Machine-learning estimates, not calculations

Formula & Theory & Remark & Work of separation W_sep [J m⁻²] \\
\hline
tetragonal VNi₃(101)/body-centered cubic V(110) stack & ML-estimated r2SCAN+rVV10 & - & 5.3 \\
D8m W₅Si₃(110)/tetragonal CuAl₂(110) stack & ML-estimated r2SCAN+rVV10 & - & 3.5 \\
cubic SrMg(100)/monoclinic HfO₂(101̄) stack & ML-estimated r2SCAN+rVV10 & this method failed a lab check: work of separation & 1.3 \\
tetragonal YB₄(100)/α-BaCu₂Se₂(101) stack & ML-estimated r2SCAN+rVV10 & this method failed a lab check: work of separation & 2.3 \\
tetragonal InGaAs₂(100) [zincblende (110)]/SiO₂(100) (P4₁2₁2) stack & ML-estimated r2SCAN+rVV10 & - & 1.6 \\
WSi₂(101) covered by La(111) & ML-estimated r2SCAN+rVV10 & this method has passed no lab check, and failed one on pairs that react & 3.1 \\
cubic LaPb₃(110)/tetragonal La₂O₂Te(101) stack & ML-estimated r2SCAN+rVV10 & this method failed a lab check: work of separation & 1 \\
cubic HfN(100)/monoclinic Co₂Al₉(001) stack & ML-estimated r2SCAN+rVV10 & - & 2.7 \\
hexagonal MoTe₂(0001)/trigonal CaZn₂As₂(0001) stack & ML-estimated r2SCAN+rVV10 & - & 0.4 \\
cubic PdCu₃(100)/monoclinic BiVO₄(010) stack & ML-estimated r2SCAN+rVV10 & this method failed a lab check: work of separation & 1.3 \\
α-V₃S(101)/tetragonal Mo₅Ge₃(100) stack & ML-estimated r2SCAN+rVV10 & - & 3.2 \\
I-4 Zr3Te(101) on I41/amd NbBO4(100) & ML-estimated r2SCAN+rVV10 & this method failed a lab check: work of separation & 2 \\
cubic SiC₂N₄(110)/cubic RuSi(110) stack & ML-estimated r2SCAN+rVV10 & - & 0.7 \\
stannite-type Ag₂ZnSnS₄(001)/cubic MnSe(100) stack & ML-estimated r2SCAN+rVV10 & - & 0.8 \\
Nb₂O₅(100) covered by Au(001) & ML-estimated r2SCAN+rVV10 & this method failed a lab check: a work of adhesion's change between two substrates & 0.7 \\
hexagonal Co(101̄1)/orthorhombic CaAg(001) stack & ML-estimated r2SCAN+rVV10 & - & 2.4 \\